Crystal; Space group; Functional; Predicted band gap [eV]
NaNbF7; No. 14; ML-DFT-HSE06; 4.95